Estimates for ideal, clean interfaces

ML-estimated r2SCAN+rVV10 run on PbS (110) grown on MgAl2O4 (110) finished: separation work = 0.87 J m⁻²
ML-estimated r2SCAN+rVV10 run on HfB2 (0001) grown on ZrB12 (100) finished: separation work = 5.44 J m⁻²
ML-estimated r2SCAN+rVV10 run on TaGe2 (0001) grown on Ca2PI (0001) (remark: this method failed a lab check: work of separation) finished: separation work = 0.49 J m⁻²
ML-estimated r2SCAN+rVV10 run on HoTl (110) grown on hexagonal GaN (11-20) (remark: this method failed a lab check: work of separation) finished: separation work = 1.9 J m⁻²
ML-estimated r2SCAN+rVV10 run on C2/m AlWO4(20-1) on Pmmm KAuO2(010) finished: separation work = 0.38 J m⁻²
ML-estimated r2SCAN+rVV10 run on bcc W (110) grown on PrOCl (001) (remark: this method failed a lab check: work of separation) finished: separation work = 0.61 J m⁻²
ML-estimated r2SCAN+rVV10 run on PtSe2 (0001) grown on CaZn2As2 (10-11) (remark: this method failed a lab check: work of separation) finished: separation work = 0.44 J m⁻²
ML-estimated r2SCAN+rVV10 run on V2AlC (0001) grown on Sr (10-11) finished: separation work = 1.99 J m⁻²
ML-estimated r2SCAN+rVV10 run on PtSi (100) grown on Co2MnGe (111) finished: separation work = 4.26 J m⁻²
ML-estimated r2SCAN+rVV10 run on P42/mnm CoGa3(001) on R-3m CuGaO2(01-12) (remark: this method failed a lab check: work of separation) finished: separation work = 1.38 J m⁻²
ML-estimated r2SCAN+rVV10 run on Ge (110) grown on CoF2 (100) finished: separation work = 0.95 J m⁻²
ML-estimated r2SCAN+rVV10 run on Ta5Si3 (110) grown on TiAl (101) finished: separation work = 3.86 J m⁻²
ML-estimated r2SCAN+rVV10 run on Ag2BaSnS4 (001) grown on SrZn2P2 (0001) finished: separation work = 0.56 J m⁻²
ML-estimated r2SCAN+rVV10 run on P6/mmm YB2(10-11) on Pa-3 MgTe2(100) (remark: this method failed a lab check: work of separation) finished: separation work = 1.64 J m⁻²
ML-estimated r2SCAN+rVV10 run on Pm-3n Nb3Pt(110) on R-3c NdAlO3(10-14) (remark: this method failed a lab check: work of separation) finished: separation work = 2.5 J m⁻²
ML-estimated r2SCAN+rVV10 run on Pt2Si (100) grown on Ti2C (100) finished: separation work = 3.38 J m⁻²
ML-estimated r2SCAN+rVV10 run on Co2MnSn (110) grown on Zr (0001) finished: separation work = 3.93 J m⁻²
ML-estimated r2SCAN+rVV10 run on P-3m1 TiSe2(0001) on P-6m2 ZrTe(11-20) finished: separation work = 0.86 J m⁻²
ML-estimated r2SCAN+rVV10 run on R-3m KErTe2(10-14) on Pnma GdScO3(100) finished: separation work = 0.86 J m⁻²
ML-estimated r2SCAN+rVV10 run on cubic C (100) grown on Sr3GeO (010) finished: separation work = 1.46 J m⁻²
ML-estimated r2SCAN+rVV10 run on TiSi2 (010) (C54 structure)/Ce (001) interface (remark: this method has passed no lab check, and failed one on pairs that react) finished: ideal work of separation (W_sep) = 2.82 J m⁻²
ML-estimated r2SCAN+rVV10 run on P63/mmc Co(0001) on Cmcm Ca3VN3(010) (remark: this method failed a lab check: work of separation) finished: separation work = 1.31 J m⁻²
ML-estimated r2SCAN+rVV10 run on Cu (100) grown on TaRu (110) finished: separation work = 3.9 J m⁻²
ML-estimated r2SCAN+rVV10 run on SiO2 (101) (α-cristobalite structure)/Al (111) interface (remark: this method failed a lab check: a work of adhesion's change between two substrates) finished: ideal work of separation (W_sep) = 0.26 J m⁻²